# Output of a DFT surrogate for materials that may not exist (not calculations)

When Ba$_2$BiMgO$_6$ (Fm$\bar{3}$m, cubic) is calculated with ML-r2SCAN meta-GGA, the plasma frequency is 1.69 eV.